Calculated results with some random noise added

Formula, Symmetry, System, Theory, Remark, Result
wurtzite GaN, P63mc, C on Ga's site, approximate HSE06 hybrid DFT, -, (2+/+) charge transition level above the VBM 0.1 eV
monoclinic HfO₂, "P2₁/c, No. 14", Cu interstitial defect neighboring substitutional N on the O site (Cuᵢ–N_O), approximate HSE06 hybrid DFT, the host may rearrange around N_O–Cu_i(+6); N_O–Cu_i(+6) may not be converged; N_O–Cu_i(+5) may not be converged, (6+/5+) charge transition level above the VBM 0.41 eV
monoclinic ordered Hf₀.₅Zr₀.₅O₂, "Pc, No. 7", "substitutional Y on the Hf site neighboring substitutional Ga on the Hf site (YHf–GaHf), an ordered alloy", approximate HSE06 hybrid DFT, the host may rearrange around Ga_Hf–Y_Hf(0), (0/-) charge transition level above the VBM 0.59 eV
monoclinic InGaZnO₄, "P2/m, No. 10", "substitutional Mg on the Zn site neighboring substitutional Li on the Zn site (MgZn–LiZn), an ordered alloy", approximate HSE06 hybrid DFT, -, (0/-) charge transition level above the VBM 0.55 eV
β-Ga₂O₃, "C2/m, No. 12", substitutional Li on the Ga site neighboring substitutional F on the O site (LiGa–FO), approximate HSE06 hybrid DFT, -, (2+/+) charge transition level above the VBM -0.1 eV
α-quartz SiO2, P3221, Ge on Si's site next to a vacancy of Si, approximate HSE06 hybrid DFT, a lower state of Ge_Si–v_Si(+1) may be missing; Ge_Si–v_Si can rearrange into a lower defect, (+/0) charge transition level above the VBM 0.82 eV
4H-SiC, -, Si monovacancy neighboring substitutional Ti on the Si site (VSi–TiSi), approximate HSE06 hybrid DFT, Ti_Si–v_Si(0) can rearrange into a lower defect; Ti_Si–v_Si(-1) can rearrange into a lower defect; Ti_Si–v_Si can rearrange into a lower defect, (0/-) charge transition level above the VBM 0.91 eV
AlN, -, substitutional Li on the Al site neighboring substitutional B on the Al site (LiAl–BAl), approximate HSE06 hybrid DFT, -, (0/-) charge transition level above the VBM 1.19 eV